# Machine-learning estimates for materials that may not exist (not simulated directly)

We ran ML-r²SCAN with hybrid band edges on the a-Ta0.6Si0.4O2.3/InGaP2 heterojunction (remark: a learned potential made the glass; this method failed a lab check) and found that its conduction band offset (CBO, Ta0.6Si0.4O2.3 minus InGaP2) is 1.53 eV. When the a-Si0.8B0.2O1.9/4H-SiC heterojunction is calculated with ML-r²SCAN with hybrid band edges (remark: a learned potential made the glass; this method failed a lab check), the conduction band offset (CBO, Si0.8B0.2O1.9 minus 4H-SiC) is 3.29 eV. When amorphous Al2Sr2O5 on GaSb is calculated with ML-r²SCAN with hybrid band edges (remark: a learned potential made the glass; this method failed a lab check), the conduction band offset (CBO, Al2Sr2O5 minus GaSb) is 2.16 eV. We ran ML-r²SCAN with hybrid band edges on amorphous Hf0.7Ga0.3O1.35N0.34 on InGaAs2 (remark: a learned potential made the glass; this method failed a lab check) and found that its conduction band offset (CBO, Hf0.7Ga0.3O1.35N0.34 minus InGaAs2) is 2.28 eV. When the a-Hf0.6Lu0.4O1.1N0.47/4H-SiC heterojunction is calculated with ML-r²SCAN with hybrid band edges (remark: a learned potential made the glass; this method failed a lab check), the conduction band offset (CBO, Hf0.6Lu0.4O1.1N0.47 minus 4H-SiC) is 0.08 eV. We ran ML-r²SCAN with hybrid band edges on the a-NdO1.09N0.27/MoTe2 monolayer heterojunction (remark: a learned potential made the glass; this method failed a lab check; 4f levels left out) and found that its conduction band offset (CBO, Nd1O1.09N0.27 minus MoTe2) is 2.20 eV. When the a-Ti0.6Hf0.4O2/SiGe heterojunction is calculated with ML-r²SCAN with hybrid band edges (remark: a learned potential made the glass; this method failed a lab check), the conduction band offset (CBO, Ti0.6Hf0.4O2 minus SiGe) is 0.81 eV. When amorphous Sc0.9Ca0.1O1.24N0.14 on GaN is calculated with ML-r²SCAN with hybrid band edges (remark: a learned potential made the glass; this method failed a lab check), the conduction band offset (CBO, Sc0.9Ca0.1O1.24N0.14 minus GaN) is 1.58 eV.